These calculated values have been blurred a little, so none is exact.

For the E_seg (relative to bulk Al₀.₂₅Ga₀.₇₅As) for Fe replacing Al or Ga at the interface of Al₀.₂₅Ga₀.₇₅As grown on GaAs(001) (1.56 x 10^14 cm^-2), the approximate r²SCAN value is 0.02 eV.
This section concerns N on O's site next to Sr on Hf's site in monoclinic HfO2 (P21/c), whose relative energy of the most stable configuration found at 4.45 Å separation (q = -3, closest pair set to zero) in approximate r²SCAN is about -0.65 eV.
Turning to the Al₀.₂₅Ga₀.₇₅As/GaAs(001) heterojunction with an interfacial N_As defect (1.56 x 10^14 cm^-2), the approximate HSE E_seg (relative to bulk GaAs) amounts to -0.25 eV.
Turning to the interface of AlAs₁₋ₓPₓ (x = 0.4375) with GaP, pseudomorphic on GaP(001), the approximate HSE06 + SOC electron barrier from AlAs₀.₅₆₂₅P₀.₄₃₇₅ into GaP amounts to about 0.31 eV.
The segregation energy from bulk Si obtained with approximate HSE for As in place of Ge or Si at the interface of Si0.5Ge0.5 on Si(001) (1.69×10¹⁴ per cm²) (remark: the alloy is an ordered stand-in) is 0.03 eV.
[approximate r²SCAN+rVV10] The energy per unit area to separate the interface into unrelaxed slabs for monolayer WSi2N4 on TaS2 is 0.17 J m⁻².
According to approximate r²SCAN (VASP, relaxed, force limit: 0.01), the ΔΦBn for S substituting for Si in atomic layer 1 (site 1, coordinated by 2 Ti, 2 Ge and 1 Si) in sample 10 of an amorphous Ti₀.₅₀(Si,Ge)0.50 contact on Si₀.₅Ge₀.₅ equals 0.05 eV.
In the approximate HSE06 + SOC description of AlAs0.125Sb0.875/In0.0625Al0.875Ga0.0625Sb on Al0.75Ga0.25Sb(001), the electron barrier from AlAs₀.₁₂₅Sb₀.₈₇₅ into In₀.₀₆₂₅Al₀.₈₇₅Ga₀.₀₆₂₅Sb is 0.2 eV.
For phosphorene on antimonene (remark: this method failed a lab check: barrier for holes), the hole barrier from antimonene into phosphorene at the approximate r²SCAN+rVV10 with HSE06 band edges level of theory is 0.4 eV.
The approximate HSE functional places the pairing energy (neutral defects, positive means attraction) for the complex formed by substitutional Ga on the Si site and substitutional Ga on the Si site in low quartz (silica) at about 0.52 eV.
The approximate r²SCAN+rVV10 with HSE06 band edges functional places the electron barrier from HfSe₂ into CdI₂ for CdI2 on HfSe2 at 1.34 eV.
The approximate r²SCAN value of the segregation energy from bulk Si for substitutional B on Ge or Si sites at the Ge/Si(001) interface (0.84 x 10^14 cm^-2) is -0.24 eV.
For In migration by the interstitial mechanism in ZrSiO4 (I41/amd, zircon-type, charge +3), the energy barrier for migration along [0 0 1] at the approximate HSE level of theory is about 0.29 eV.
For reference, the approximate r²SCAN charge-state transition level (2+/+) referenced to the VBM for the complex formed by substitutional B on the Si site and substitutional Cl on the C site in 4H-silicon carbide is 1.87 eV.
With exchange and correlation described by approximate PBE0, the charge-state transition level (0/2-) referenced to the VBM for the complex formed by a H interstitial defect and a H interstitial defect in cubic yttrium oxide is 4.14 eV.
If approximate r²SCAN (VASP, relaxed, force limit: 0.01) is used for the Sn impurity occupying Si site 3 in the amorphous Ti₀.₅₀Si₀.₅₀ contact film on Si (sample 23, neighbouring atoms: 5 Ti and 2 Si), the resulting ΔΦBn is about 0.03 eV.
